* Rb2GeCl6 (Fm-3m), (110) slab: ML-r2SCAN+rVV10 ionization energy 7.4 eV
* Ca6SeS5 (C2/m), (111) slab: ML-r2SCAN ionization energy 5.1 eV
* MgBi4S7 (P-3m1), (01-11) slab: ML-r2SCAN ionization energy 5.5 eV
* ScLa3B12Te18S6 (P-1), (10-1) slab: ML-r2SCAN ionization energy 5.3 eV
* HoOI (P4/nmm), (102) slab: ML-r2SCAN (remark: 4f levels left out) ionization energy 5.6 eV
* V2CrAg2S6 (C2/m), (31-2) slab: ML-r2SCAN+rVV10 ionization energy 5.6 eV
* Y3IrO6 (R-3), (11-20) surface: ML-r2SCAN ionization energy 3.3 eV
* Cu3KSe2 (C2/m), (20-1) slab: ML-r2SCAN+rVV10 ionization energy 3.5 eV
* SmOBr (Pca21), (010) surface: ML-r2SCAN+rVV10 (remark: 4f levels left out) ionization energy 7.5 eV
* CdTe2 (Pnnm), (100) slab: ML-r2SCAN ionization energy 5.0 eV
* UK2Sb4Se9 (C2/m), (010) slab: ML-r2SCAN+rVV10 ionization energy 4.6 eV
* ordered In0.75Ga0.25P (I-42m), (102) slab: ML-r2SCAN+rVV10 ionization energy 5.5 eV
* rubidium niobate (P2/c), (11-1) slab: ML-r2SCAN ionization energy 5.7 eV
* NbZrO4F (Cc), (221) slab: ML-r2SCAN ionization energy 7.7 eV
* CaAs2O6 (Pnma), (210) slab: ML-r2SCAN ionization energy 7.3 eV
* NiAlCr4S8 (F-43m), (110) surface: ML-r2SCAN+rVV10 ionization energy 5.4 eV
* GaLaSr2Se5 (Cmc21), (100) slab: ML-r2SCAN+rVV10 ionization energy 5.1 eV
* Al2BaTe4 (I-4), (100) slab: ML-r2SCAN+rVV10 ionization energy 5.7 eV
* rubidium perchlorate (P63mc), (10-10) slab: ML-r2SCAN+rVV10 ionization energy 7.2 eV
* NiMn2P3O12 (C2), (210) slab: ML-r2SCAN+U ionization energy 7.3 eV
* tin arsenide (C2/m), (101) slab: ML-r2SCAN+rVV10 ionization energy 5.0 eV
* AuRbCsP (C2/m), (10-1) slab: ML-r2SCAN+rVV10 ionization energy 1.7 eV
* VBi8Sb7O32 (P-1), (1-10) slab: ML-r2SCAN ionization energy 6.5 eV
* Fe2VLi3Si4O14 (Cm), (111) slab: ML-r2SCAN+rVV10 ionization energy 4.1 eV